Machine-learning estimates for known or invented materials.

Within ML-DFT (r2SCAN), NiAs2O6 (space group P321) is found to have a low-frequency dielectric constant of 11.4. Within ML-DFT (r2SCAN), scheelite-type RbIO4 is found to have a low-frequency dielectric constant of 5.54. TmIn2O4Cl (space group P4/mmm) was studied in ML-DFT (r2SCAN), where its low-frequency dielectric constant equals 13.5. Within ML-r2SCAN and HSE06, KTlRe2O8 (space group P1) is found to have a low-frequency dielectric constant of 7.5.